Estimated by a model fitted to DFT

L12 Ni₃Si(110)/rhombohedral Ni₃C(01-12) junction; surrogate r2SCAN+rVV10; work of interfacial separation 4.55 J/m²
L12 CuAu₃(110)/hexagonal CaIn₂P₂(10-10) junction; surrogate r2SCAN+rVV10 (remark: this method failed a lab check: work of separation); work of interfacial separation 1.34 J/m²
bcc V(100)/kesterite Cu₂ZnSnS₄(100) junction; surrogate r2SCAN+rVV10 (remark: this method failed a lab check: work of separation); work of interfacial separation 3.69 J/m²
Fd-3m MgCu2(110) on P6/mmm YSi2(10-10); surrogate r2SCAN+rVV10; work of interfacial separation 2.75 J/m²
P6322 SrTa4O11(10-12) on R-3m Ba3Nb2O8(01-12); surrogate r2SCAN+rVV10; work of interfacial separation 1.44 J/m²
tetragonal Nb₅Si₃(101)/TiO₂(101) (I4₁/amd) junction; surrogate r2SCAN+rVV10 (remark: this method failed a lab check: work of separation); work of interfacial separation 2.27 J/m²
C49 ZrSi₂(001)/tetragonal FePd(101) junction; surrogate r2SCAN+rVV10; work of interfacial separation 3.19 J/m²
orthorhombic Ca₂Sn(001)/trigonal CaMg₂N₂(0001) junction; surrogate r2SCAN+rVV10; work of interfacial separation 0.91 J/m²
Im-3m Li(100) on P6222 TaGe2(10-10); surrogate r2SCAN+rVV10; work of interfacial separation 2.16 J/m²
cubic CoSi₂(111)/orthorhombic ScGe(111) junction; surrogate r2SCAN+rVV10; work of interfacial separation 2.37 J/m²
hexagonal Nb₅N₆(0001)/cubic TbHg(111) junction; surrogate r2SCAN+rVV10; work of interfacial separation 3.43 J/m²
B₂₇-TiB(001)/cubic MgSe(100) junction; surrogate r2SCAN+rVV10 (remark: this method failed a lab check: work of separation); work of interfacial separation 1.44 J/m²
cubic ZrN(100)/cubic V₃Si(110) junction; surrogate r2SCAN+rVV10; work of interfacial separation 3.39 J/m²
orthorhombic Mo₂C(101)/trigonal SrMg₂N₂(0001) junction; surrogate r2SCAN+rVV10 (remark: this method failed a lab check: work of separation); work of interfacial separation 2.59 J/m²
tetragonal Ba₂Nb₅O₉(001)/α-Pt₂Si(100) junction; surrogate r2SCAN+rVV10; work of interfacial separation 1.64 J/m²
bcc Li(100)/trigonal MgAl₂C₂(0001) junction; surrogate r2SCAN+rVV10 (remark: this method failed a lab check: work of separation); work of interfacial separation 1.08 J/m²